These calculated values have been blurred a little, so none is exact

approximate HSE06 gives a nearest-neighbor pair of a vacancy on the S site and substitutional Cl on the S sublattice in 2H-MoS2 a binding energy with the Fermi level at mid-gap of 0.34 eV. approximate HSE06 predicts that substitutional La on the Al site and a single Ga atom replacing Al on neighbouring sites in α-Al2O3 has a charge transition level (+1/0) below the conduction band minimum of 7.37 eV.